These calculated values have been blurred a little, so none is exact.

If approximate hybrid DFT (HSE06) is used for a complex of Li in an interstitial position and Ga-site Al in beta-gallium sesquioxide (C2/m), the resulting binding energy (neutral pair from neutral constituents, isolated defects minus complex) is -0.22 eV.
In the case of substitutional Sc on the Al, Ga or In site at the In0.5Al0.5As/In0.5Ga0.5As(001) heterointerface (1.44×10¹⁴ cm⁻²), the dopant energy in bulk In0.5Al0.5As relative to bulk In0.5Ga0.5As from approximate hybrid DFT (HSE06) is about 0.0 eV.
The binding energy (neutral pair from neutral constituents, isolated defects minus complex) obtained with approximate hybrid DFT (HSE06) for Al on Si's site next to C on Si's site in beta-Si3N4 (P63/m) is 1.42 eV.
In the approximate hybrid DFT (HSE06) description of substitutional Cd on the Al, Ga or In site at the In0.5Al0.5P/In0.5Ga0.5P(001) heterointerface (1.55×10¹⁴ cm⁻²), the energy at the Ga site in bulk In0.5Ga0.5P relative to the main interface site is about 0.0 eV.
The entry for a complex of O-site N and Mg-site Li in rock-salt magnesium monoxide records the approximate hybrid DFT (HSE06) metastable (2+/3+) defect level below the bottom of the conduction band as 5.27 eV.
Next is monolayer MoSe2 stacked on monolayer WS2 (remark: this method failed a lab check: barrier for holes), where approximate r2SCAN+rVV10 with HSE06 band edges puts the valence band offset (WS2 relative to MoSe2) at -0.37 eV.
If approximate DFT (r2SCAN) is used for Be in place of Ge or Si at the interface of Si0.5Ge0.5 on Si(111) (1.95×10¹⁴ per cm²) (remark: the alloy is an ordered stand-in), the resulting E(impurity at interface) − E(impurity in bulk Si) is about -0.6 eV.
For a Pd(100) contact to 1L Bi2Te3 (remark: the sheet didn't stay whole; this method failed a lab check: a barrier's change between two contacts, against spectra), we find the approximate r2SCAN+rVV10 with HSE06 band edges barrier height Φ_Bn to be about -0.6 eV.
In approximate hybrid DFT (HSE06), the interface segregation energy with respect to a bulk-like site in Al0.5Ga0.5As associated with an interstitial copper atom at the interface of Al0.5Ga0.5As grown on (001)-oriented GaAs (1.56×10¹⁴ cm⁻²) is about 0.0 eV.
